crystalline MoRu/amorphous HfSiO4, with 2 O/nm² at the interface; ML-DFT (r2SCAN) (remark: a learned potential made the glass; this method failed a lab check); effective work function 4.64 eV
Ra9Nb2V4Zn3Te9O18 (P2); ML-hybrid DFT (HSE06); electronic permittivity 5.30
CsS(101) on CdP2(110), coincidence cell 3; ML-r²SCAN+rVV10 (remark: this method failed a lab check); work of separation 0.51 J/m²
Ti3VSi3GeN (P-3m1); ML-DFT (r2SCAN); bulk modulus 168 GPa
Ta2Fe13 (P-1); ML-DFT (r2SCAN); plasma frequency 3.39 eV
Ru2Si/c-BN(110) stack; ML-r²SCAN with HSE06 band edges (remark: this method failed a lab check); electron barrier 3.02 eV
ZnInAsS (R3m), S vacancy, in the growth that favours it most; ML-r²SCAN with HSE06 band edges (remark: further charges may be stable); formation energy with Fermi level in mid gap 1.43 eV
BP(111)B on cubic GaN(110); ML-r²SCAN+rVV10 (remark: this method failed a lab check); work of separation 2.77 J/m²
Sm2MoMn3Sn4 (C222), (010) face; ML-DFT (r2SCAN); work function 3.30 eV
Ti6BiN (R-3m); ML-DFT (PBEsol); shear modulus 53 GPa
HgBr3 (P63/mmc); ML-HSE06+D3; predicted band gap 1.47 eV
Sr2PdSn3 (Cm); ML-DFT (r2SCAN); plasma frequency 2.86 eV
Ga3Cu/amorphous SiO2; ML-DFT (r2SCAN) (remark: a learned potential made the glass); unrelaxed work of separation 0.11 J/m²
Pd3B(010) on MgB9N(0001); ML-r²SCAN+rVV10 (remark: this method failed a lab check); work of separation 3.24 J/m²
amorphous As89Y11 oxynitride with 11% N; ML-DFT (r2SCAN) (remark: a learned potential made the glass); formation energy -1.85 eV/atom
In0.5Ga0.5As0.5P0.5/In0.875Ga0.125As heterojunction, pseudomorphic on GaAs0.5Sb0.5(001); ML-HSE06 with spin–orbit coupling (remark: this method failed a lab check); hole barrier from the first layer into the second -0.23 eV
Ca2ScAl11O20 (C2/c); ML-r²SCAN, without spin-orbit coupling, over all directions; mean electron mass 0.48 electron masses
Sc5Sn3/AlSb(001) stack; ML-r²SCAN with HSE06 band edges (remark: this method failed a lab check); electron barrier 0.74 eV
MnTi(CaO3)2 (R-3); ML-r²SCAN+U; predicted band gap 2.07 eV
Ta-doped Al at 450 K; ML-DFT (r2SCAN); free energy of segregation to grain boundaries -0.32 eV
K8BaNa7S16 (I4122); ML-GW (G0W0@HSE06); predicted band gap 3.15 eV
full-Heusler Ru2TiGe; ML-DFT (r2SCAN) (remark: without LO-TO splitting); top optical phonon 254 cm⁻¹
Pd5Cu2 (C2/c); ML-DFT (r2SCAN); predicted band gap 0.00 eV
CaAl2O4 (C2), (30-1) face; ML-r²SCAN+U; ionization potential 6.17 eV
Tl3Ge(OH)Se3·H2O (P-1); ML-DFT (r2SCAN); electronic permittivity 6.58
Cs2K2MgSc4PaS12 (P-1); ML-r²SCAN+rVV10; mean electron mass 5.0 electron masses
ZrTe2S (P21/m), (10-1) face, from the bulk band edges; ML-r²SCAN+rVV10; ionization potential 4.79 eV
amorphous Ge8Te81Se11; ML-r²SCAN with HSE06's shift (remark: a learned potential made the glass; this method failed a lab check); predicted Tauc gap 0.58 eV
Cs2IO3Br3 (Pnma), (101) face, from the bulk band edges; ML-r²SCAN+rVV10; ionization potential 6.30 eV
Rh3Sb/amorphous ZrO2; ML-DFT (r2SCAN) (remark: a learned potential made the glass); unrelaxed work of separation 0.90 J/m²
Cs3Dy(OH)6 (R-3c); ML-hybrid DFT (HSE06) (remark: 4f levels left out); predicted band gap 5.50 eV
LaAcN2 (R-3m); ML-hybrid DFT (HSE06); predicted band gap 0.76 eV